# Values estimated by a neural network for known or invented materials (not simulated directly)

ML-DFT-r2SCAN gives the Fe-Cu-Ni-Sn compound FeCu4Ni2Sn8 (No. 146) a calculated density of 8.19 g/cm3.
ML-r2SCAN+rVV10 gives PdS2 (palladium disulfide) (No. 227) a calculated density of 4.62 g/cm3.
ML-DFT-r2SCAN predicts that Bi2TeO5 (No. 9) has a calculated density of 8.04 g/cm3.
ML-DFT-HSE06 predicts that BaLaZr2O5N (No. 26) has a calculated density of 6.46 g/cm3.